Compound, Symmetry, System, Functional, Workfunction [eV]
intermetallic Ca2ZnGa, P4/mmm, (2 2 1) surface, ML-r2SCAN, 3.01